These calculated values have been blurred a little, so none is exact

## corundum Al2O3, Al-vacancy-assisted migration of Al-site Zr, 2- charge state
approximate DFT-r2SCAN results
migration barrier (in all three dimensions): 2.88 eV